Crystal & Space group & Functional & K/μ \\
\hline
Ca2LaCu4Ga2 & C2/m, #12 & ML-DFT-r2SCAN & 2.46 \\
Sr3MgIn2 & Cmmm, #65 & ML-DFT-r2SCAN & 1.64 \\